Surrogate-model predictions

Formula & Method & Remark & Work of separation [J/m²] \\
\hline
ZrH₂(101) (I4/mmm)/Pd(110) (Fm3̄m) interface & estimated r2SCAN+rVV10 & - & 3.6 \\
film of Ca(111) on β-YF3-structured YF₃(111) & estimated r2SCAN+rVV10 & this method failed a lab check: a work of adhesion's change between two substrates & 0.9 \\
ScPt₃(111) (Pm3̄m)/Pb(111) (Fm3̄m) interface & estimated r2SCAN+rVV10 & - & 2.3 \\
Pmmn CuTe(001) on P-3m1 La2O2S(01-11) & estimated r2SCAN+rVV10 & this method failed a lab check: work of separation & 0.4 \\
Nb₃Te(111) (Pm3̄n)/Re(0001) (P6₃/mmc) interface & estimated r2SCAN+rVV10 & - & 4.1 \\
LaCuOS(001) (P4/nmm)/Ge(110) (Fd3̄m) interface & estimated r2SCAN+rVV10 & - & 1.5 \\
NbGe₂(101̄0) (P6₂22)/Co(110) (Fm3̄m) interface & estimated r2SCAN+rVV10 & - & 4 \\
Nb₄N₅(100) (I4/m)/Ge₂As₂Te₅(0001) (P3̄m1) interface & estimated r2SCAN+rVV10 & this method failed a lab check: work of separation & 1.1 \\
Au(100) (Fm3̄m)/ZrPtGe(100) (Pnma) interface & estimated r2SCAN+rVV10 & - & 3.6 \\
TmTl(110) (Pm3̄m)/Sr₃BiN(110) (Pm3̄m) interface & estimated r2SCAN+rVV10 & this method failed a lab check: work of separation & 1.1 \\
Ti₅Si₃(0001) (P6₃/mcm)/TmAu(111) (Pm3̄m) interface & estimated r2SCAN+rVV10 & - & 2.8 \\
ZrMo₂(110) (Fd3̄m)/WS₂(0001) (P6₃/mmc) interface & estimated r2SCAN+rVV10 & this method failed a lab check: work of separation & 1.7 \\